Machine-learning estimates for possibly hypothetical materials (not first-principles results).

[ML-r2SCAN+rVV10] AlF3(11-20) [R-3c] with an Y2BiO2(001) [I4/mmm] overlayer (remark: this method failed a lab check): ideal work of separation = 1.46 J/m2
[ML-r2SCAN+rVV10] P-3m1 ZrSe2(0001) on I4/m Ba2CaWO6(110) (remark: this method failed a lab check): ideal work of separation = 0.48 J/m2
[ML-r2SCAN+rVV10] Hf2Si(101) [I4/mcm] with a Nb5Si3(100) [I4/mcm] overlayer (remark: this method failed a lab check): ideal work of separation = 4.13 J/m2
[ML-r2SCAN+rVV10] PrCd(100) [Pm-3m] with a PdGa(100) [P213] overlayer (remark: this method failed a lab check): ideal work of separation = 2.61 J/m2
[ML-r2SCAN+rVV10] Li3NbO4(110) [I-43m] with a PdS(001) [P42/m] overlayer (remark: this method failed a lab check): ideal work of separation = 0.73 J/m2
[ML-r2SCAN+rVV10] SiTe2(01-11) [P-3m1] with a Pt(111) [Fm-3m] overlayer (remark: this method failed a lab check): ideal work of separation = 2.43 J/m2
[ML-r2SCAN+rVV10] Pd2Si(10-10) [P-62m] with an Al(100) [Fm-3m] overlayer (remark: this method failed a lab check): ideal work of separation = 3.00 J/m2
[ML-r2SCAN+rVV10] Sr2TiO4(001) [I4/mmm] with a GaN(110) [F-43m] overlayer (remark: this method failed a lab check): ideal work of separation = 1.44 J/m2
[ML-r2SCAN+rVV10] SrTe(100) [Fm-3m] with a NdCd(100) [Pm-3m] overlayer (remark: this method failed a lab check): ideal work of separation = 0.84 J/m2
[ML-r2SCAN+rVV10] SiO2(001) [I-42d] with a BaO(100) [Fm-3m] overlayer (remark: this method failed a lab check): ideal work of separation = 2.12 J/m2
[ML-r2SCAN+rVV10] Ag2BaS2(0001) [P-3m1] with a CoCr2O4(100) [Fd-3m] overlayer (remark: this method failed a lab check): ideal work of separation = 1.09 J/m2
[ML-r2SCAN+rVV10] AgInO2(01-12) [R-3m] with a Mg2Si(110) [Fm-3m] overlayer (remark: this method failed a lab check): ideal work of separation = 1.76 J/m2